Estimates for ideal, clean interfaces

Calculations on Nb(110) on Y2Si2O7(111) (thortveitite structure) with ML-r2SCAN+rVV10 (remark: this method failed a lab check: a work of adhesion's change between two substrates) yield a work of separation of 1.46 J/m².

Calculations on Fm-3m Ag(100) on Pnma SrZnO2(001) with ML-r2SCAN+rVV10 (remark: this method failed a lab check: work of separation) yield a work of separation of 1.19 J/m².

Calculations on cubic NdMg2 (110) on a cubic CuI (110) substrate with ML-r2SCAN+rVV10 (remark: this method failed a lab check: work of separation) yield a work of separation of 1.4 J/m².

With ML-r2SCAN+rVV10, we obtain for I4/mmm NbGa3(101) on Im-3m K(110) a work of separation of 1.1 J/m².

With ML-r2SCAN+rVV10, we obtain for hexagonal Sr (0001) on a cubic K (100) substrate a work of separation of 0.36 J/m².

Calculations on Hf (0001)/Ti-terminated TiB2 (0001) with ML-r2SCAN+rVV10 (remark: this method has passed no lab check, and failed one on pairs that react) yield a work of separation of 4.44 J/m².

With ML-r2SCAN+rVV10, we obtain for P63/m Ti3Se4(11-20) on P63/mmc NiSb(0001) a work of separation of 1.56 J/m².

With ML-r2SCAN+rVV10, we obtain for La (001)/layered boron nitride-type BN (0001) (remark: this method failed its lab check) a work of separation of 0.31 J/m².